# Predictions of a model fitted to DFT (not first-principles results)

Calculations on CaAs2Se4 [R-3m] with ML-r2SCAN+rVV10 yield an isotropic average of the lattice thermal conductivity tensor at 300 K without isotopic disorder (phonon Boltzmann equation, r2SCAN meta-GGA) of 2.03 W/mK.
With ML-DFT (r2SCAN), we obtain for ordered ZnGa0.5Al1.5 [Cmcm] a Drude plasma frequency of 8.65 eV.